These calculated values have been blurred a little, so none is exact.

For Y_Hf–P_Si in tetragonal hafnium(IV) silicate (I41/amd), the lowest obtained energy ΔE_min at 4.65 Å defect spacing and charge 0, measured from the closest-pair configuration expected from approximate r2SCAN meta-GGA is 0.02 eV.
Evaluating the free energy of grain boundary segregation for Hg solute in hcp Co at 500 K with approximate r2SCAN meta-GGA gives about -0.7 eV.
Method: approximate r²SCAN+rVV10 with HSE06 band edges; property: VBM of the film relative to the substrate; structure: a cubic indium phosphide (110)/hexagonal indium nitride (11-20) junction; value: about 0.43 eV.
Density functional theory with approximate r2SCAN meta-GGA puts the energy at the substitutional site in the second Ge atomic layer relative to the main interface site for the Ge/Si(001) heterojunction with Pb on an interfacial Ge or Si site (1.69×10¹⁴ cm⁻²) at 0.0 eV.
In approximate PBE0, the binding energy for (F_O–H_i)′′ formed from F_O′ + H_i′ (> 0 is attractive) associated with H_i–F_O in θ-aluminum(III) oxide is about -0.2 eV.
The approximate HSE06 hybrid DFT result for the metastable (3+/2+) charge transition level below the CBM of Si_Ge–N_O in rutile germanium(IV) oxide is about 2.02 eV.
Density functional theory with approximate r2SCAN meta-GGA puts the solute segregation energy ΔE_seg referenced to a bulk-like site in Si for Cl_i at the Si0.5Ge0.5/Si(001) heterointerface (1.69×10¹⁴ cm⁻²) (remark: the alloy is an ordered stand-in) at -0.1 eV.
For the metastable (+/0) charge transition level below the CBM of H_i–O_As in zincblende gallium monoarsenide (F-43m), approximate HSE06 hybrid DFT yields about 0.78 eV.
The approximate r2SCAN meta-GGA ΔE_seg (Si0.75Ge0.25 bulk → interface) for substitutional Te on Ge or Si sites at the Si/Si0.75Ge0.25(001) heterointerface (1.66×10¹⁴ cm⁻²) (remark: the alloy is an ordered stand-in) is -0.03 eV.
For reference, the approximate HSE06 hybrid DFT binding energy for neutral defects (> 0 is attractive) for H_i–Na_Sn in α-tin(II) oxide is about 1.11 eV.
In this work, the p-type Schottky barrier for Re2P on β-Ga2O3(001) (remark: this method failed its lab check) at the approximate r²SCAN with HSE06 band edges level is about 3.52 eV.
Estimated dopant–vacancy binding energy (positive for a bound pair) for migration of the Cr_Ti–v_Ti pair in hcp titanium (approximate r2SCAN meta-GGA): about 0.0 eV.
